Approximate values from a learned model for materials that may not exist

We ran ML-r2SCAN+rVV10 on rhombohedral Sr₃P₂S₈ [R-3m, rhombohedral] and found that its estimated band gap is 2.14 eV.

When tetragonal Mo₄Pd₂O [P4/mmm, tetragonal] is calculated with ML-DFT-r2SCAN, the estimated band gap is 0.00 eV.

When tetragonal ScPd₆In [P4/mmm, tetragonal] is calculated with ML-DFT-r2SCAN, the estimated band gap is 0.00 eV.

When cubic Sn₂C [Pm-3n, cubic] is calculated with ML-DFT-r2SCAN, the estimated band gap is 0.00 eV.

We ran ML-DFT-r2SCAN on monoclinic Sc₃Ca₂N₄ [C2/m, monoclinic] and found that its estimated band gap is 0.00 eV.

When tetragonal Y₁₆Al₃In₃PdPt [I4/mmm, tetragonal] is calculated with ML-DFT-r2SCAN, the estimated band gap is 0.00 eV.

We ran ML-DFT-r2SCAN on tetragonal RhIr₂Al₃ [P4/mmm, tetragonal] and found that its estimated band gap is 0.00 eV.

We ran ML-DFT-r2SCAN on orthorhombic AcMg₈Ta₂Sb₂N₁₃ [Pmn2₁, orthorhombic] and found that its estimated band gap is 2.64 eV.

When cubic LaScIrPd [F-43m, cubic] is calculated with ML-DFT-r2SCAN, the estimated band gap is 0.00 eV.

When trigonal RaSr₂Cd₆O₉ [P-3m1, trigonal] is calculated with ML-r2SCAN+rVV10, the estimated band gap is 0.82 eV.

We ran ML-DFT-r2SCAN on orthorhombic TiNbCr [Imma, orthorhombic] and found that its estimated band gap is 0.00 eV.

When orthorhombic CoZn₂Ge [Pmmm, orthorhombic] is calculated with ML-DFT-r2SCAN, the estimated band gap is 0.00 eV.

We ran ML-DFT-r2SCAN on monoclinic NdTmHfAl₄S₁₁ [P2/m, monoclinic] (remark: 4f levels left out) and found that its estimated band gap is 1.77 eV.

When triclinic C₁₄H₈N₆S₂ [P-1, triclinic] is calculated with ML-r2SCAN+rVV10, the estimated band gap is 2.24 eV.

We ran ML-DFT-r2SCAN on Mn4SiB2 [C2/m] and found that its estimated band gap is 0.00 eV.

We ran ML-TASK on orthorhombic ordered In₀.₅Ga₀.₅Sb₂ [Pnma, orthorhombic] and found that its estimated band gap is 0.50 eV.

When tetragonal ZrHfPt₂Sb₂ [P-4m2, tetragonal] is calculated with ML-r2SCAN+rVV10, the estimated band gap is 1.02 eV.

When orthorhombic Sr₅Ti₅O₂ [Imm2, orthorhombic] is calculated with ML-r2SCAN+rVV10, the estimated band gap is 0.00 eV.

When Hf3Nb2AlSn3 [P63/mcm] is calculated with ML-DFT-r2SCAN, the estimated band gap is 0.00 eV.

We ran ML-DFT-r2SCAN on tetragonal TiIrNiSc [P4mm, tetragonal] and found that its estimated band gap is 0.00 eV.

When tetragonal Ag₂Zn₃O₄ [P-42m, tetragonal] is calculated with ML-DFT-r2SCAN, the estimated band gap is 0.08 eV.

When LiPb2PaS5 [Cmc21] is calculated with ML-r2SCAN+rVV10, the estimated band gap is 1.39 eV.

We ran ML-DFT-r2SCAN on orthorhombic Y₄CoGe₈ [Pmm2, orthorhombic] and found that its estimated band gap is 0.00 eV.

We ran ML-r2SCAN+D4 on monoclinic NaPdF₃ [P2₁/m, monoclinic] and found that its estimated band gap is 1.32 eV.